None of the values below was calculated or measured; each is a machine-learned estimate of what the named method would yield. Some random noise has been added.

The table lists the ML-r2SCAN interface segregation energy (referenced to the dopant inside the semiconductor, negative if the best interface site attracts it) for an interface between Gd₃Si₅ (AlB2 type with ordered vacancies) and SiGe (110) containing the Ni_i defect (remark: an idealized interface) as -2.86 eV.
For amorphous Al₂Hf₂O₇ on Si (100) with the Mo_i defect at the interface (remark: an idealized interface; a learned potential made the glass), the segregation energy expected from ML-r2SCAN is 0.06 eV.
Note on PdGe on Ge (100) with substitutional zinc at the interface (remark: an idealized interface): dopant segregation energy (best interface site relative to the semiconductor interior, negative if the interface is preferred) with ML-r2SCAN is -1.00 eV.
ML-r2SCAN puts the interfacial segregation energy for tin substituting for Ge at the Nb₃Ge/Ge (110) interface (remark: an idealized interface) at -0.26 eV.
The short answer is that the ML-r2SCAN dopant segregation energy for titanium at an interstitial site at an interface site in the Mo/Si (111) stack (remark: an idealized interface) is -2.1 eV.
Next is tin on a host lattice site at the interface between YPb₂ and Si (111) (remark: an idealized interface), where ML-r2SCAN puts the segregation energy (energy change on moving the dopant from inside the semiconductor to its most stable interface site) at about -0.5 eV.
With ML-r2SCAN, the segregation energy (final minus initial energy as the dopant leaves the semiconductor interior for the best interface site) for fluorine at an interstitial site where amorphous SiO₂ meets Ge (100) (remark: an idealized interface; a learned potential made the glass) is -1.9 eV.
Within the ML-r2SCAN approximation, the best-site segregation energy for substitutional bismuth on the Si site in the interfacial region of Lu/Si (100) (remark: an idealized interface) takes the value -1.1 eV.
Here the bulk-to-interface transfer energy (dopant energy at the best interface site minus that in the semiconductor) for the Eu/SiGe (100) interface with interstitial molybdenum (remark: an idealized interface) is given by ML-r2SCAN as about -2.71 eV.
With ML-r2SCAN, the interfacial segregation energy for gallium on a host lattice site at the interface of Sr₅Ge₃ (relaxed from COD 8101451) on SiGe (100) (remark: an idealized interface) is about -0.9 eV.
The ML-r2SCAN result for the dopant segregation energy of YCu₅ on Si (100) with interstitial tungsten at the interface (remark: an idealized interface) is -2.45 eV.
The short answer is that the ML-r2SCAN interfacial segregation energy for the Co_i defect in the interfacial region of Zr₂Si (relaxed from COD 2310931)/Si (111) (remark: an idealized interface) is -1.9 eV.
This section concerns an interface between Pt₂Si (ThH2 type) and Si (111) containing substitutional zinc (remark: an idealized interface), whose interface segregation energy (referenced to the dopant inside the semiconductor, negative if the best interface site attracts it) in ML-r2SCAN is about -0.5 eV.
Note on substitutional indium on the Si site at the junction of TiAl₃ and Si (100) (remark: an idealized interface): segregation energy (energy change on moving the dopant from inside the semiconductor to its most stable interface site) with ML-r2SCAN is -1.3 eV.
ML-r2SCAN segregation energy (dopant energy at the best interface site minus that inside the semiconductor) for a substitutional tellurium atom placed at the PtSn₄-on-Si (110) interface (remark: an idealized interface): -1.9 eV.
With ML-r2SCAN, the best-site segregation energy for a substitutional tellurium atom at the buried interface of Lu₃Si₅ (AlB2 type with ordered vacancies)-covered Ge (111) (remark: an idealized interface) is -2.2 eV.
The ML-r2SCAN functional places the bulk-to-interface segregation energy for selenium occupying one Si site placed at the Rh₂P (relaxed from COD 1539071)-on-SiGe (110) interface (remark: an idealized interface) at -2.0 eV.
The ML-r2SCAN result for the interface segregation energy (lowest-energy interface site minus semiconductor bulk site) of one cobalt atom in an interstitial position at the junction of Au₂Ga and Ge (100) (remark: an idealized interface) is -1.78 eV.
